Machine-learning estimates, not calculations

With ML-predicted r2SCAN+rVV10, we obtain for cubic Cu₃TaTe₄(110)/orthorhombic ScAlN₂(010) [wurtzite (10-10)] an interfacial work of separation of 1.16 J m⁻².
Calculations on tetragonal TaMoN(001)/tetragonal HfSiS(001) with ML-predicted r2SCAN+rVV10 yield an interfacial work of separation of 1 J m⁻².
With ML-predicted r2SCAN+rVV10, we obtain for Fm-3m Cu(110) on Pnma ZrGe(010) an interfacial work of separation of 2.78 J m⁻².
Calculations on rhombohedral SrSn₂As₂(0001)/hexagonal Nd(0001) with ML-predicted r2SCAN+rVV10 yield an interfacial work of separation of 1.41 J m⁻².
Calculations on cubic ZnAl₂O₄(111)/orthorhombic LaFeO₃(110) with ML-predicted r2SCAN+rVV10 yield an interfacial work of separation of 2.79 J m⁻².
Calculations on cubic NdMg₂(100)/cubic ZrC(100) with ML-predicted r2SCAN+rVV10 yield an interfacial work of separation of 1.91 J m⁻².
With ML-predicted r2SCAN+rVV10, we obtain for tetragonal HfSiO₄(101)/cubic YNiSb(110) an interfacial work of separation of 1.57 J m⁻².
Calculations on cubic Pb(100)/orthorhombic TaB(111) with ML-predicted r2SCAN+rVV10 yield an interfacial work of separation of 1.93 J m⁻².
With ML-predicted r2SCAN+rVV10, we obtain for tetragonal MnPt(110)/tetragonal TlSe(100) (remark: this method failed a lab check: work of separation) an interfacial work of separation of 1.62 J m⁻².
With ML-predicted r2SCAN+rVV10, we obtain for tetragonal In(110)/rhombohedral RbTbSe₂(10-11) (remark: this method failed a lab check: work of separation) an interfacial work of separation of 0.4 J m⁻².
With ML-predicted r2SCAN+rVV10, we obtain for cubic Pd(100)/tetragonal Zr₅Te₄(110) an interfacial work of separation of 2.6 J m⁻².
Calculations on tetragonal InBi(001)/monoclinic Nb₂Se₃(10-1) with ML-predicted r2SCAN+rVV10 yield an interfacial work of separation of 0.4 J m⁻².
Calculations on cubic HfB₁₂(111)/cubic RuTe₂(111) with ML-predicted r2SCAN+rVV10 (remark: this method failed a lab check: work of separation) yield an interfacial work of separation of 2.56 J m⁻².
Calculations on orthorhombic TlF(100)/tetragonal SrCu₂O₂(100) with ML-predicted r2SCAN+rVV10 yield an interfacial work of separation of 0.51 J m⁻².
With ML-predicted r2SCAN+rVV10, we obtain for monoclinic LuTaO₄(010)/hexagonal CdSe(11-20) an interfacial work of separation of 0.6 J m⁻².
Calculations on cubic BeSe(100)/cubic TbN(100) with ML-predicted r2SCAN+rVV10 yield an interfacial work of separation of 1.86 J m⁻².
With ML-predicted r2SCAN+rVV10, we obtain for cubic VN(100)/orthorhombic Pd₂B(110) an interfacial work of separation of 1.68 J m⁻².
With ML-predicted r2SCAN+rVV10, we obtain for Pm-3m FeRh(100) on Pm-3m Ni3Ge(110) an interfacial work of separation of 4.46 J m⁻².
With ML-predicted r2SCAN+rVV10, we obtain for the Cd(0001)/NbC(110) (rock salt structure) interface (remark: this method has passed no lab check, and failed one on pairs that react) an interfacial work of separation of 2.12 J m⁻².
Calculations on trigonal MgAl₂C₂(10-11)/monoclinic LaNbO₄(110) with ML-predicted r2SCAN+rVV10 yield an interfacial work of separation of 1.33 J m⁻².
With ML-predicted r2SCAN+rVV10, we obtain for I4/mcm Ta5Ge3(110) on Pm-3m TbZn(111) an interfacial work of separation of 3.34 J m⁻².
With ML-predicted r2SCAN+rVV10, we obtain for orthorhombic ScGe(001)/cubic PrPt₂(100) an interfacial work of separation of 2.72 J m⁻².
Calculations on P212121 ZnO2H2(001) on P42/mnm MgSb2O6(101) with ML-predicted r2SCAN+rVV10 yield an interfacial work of separation of 1.71 J m⁻².
Calculations on cubic GaAs(100)/tetragonal ZnSnSb₂(100) with ML-predicted r2SCAN+rVV10 yield an interfacial work of separation of 1.45 J m⁻².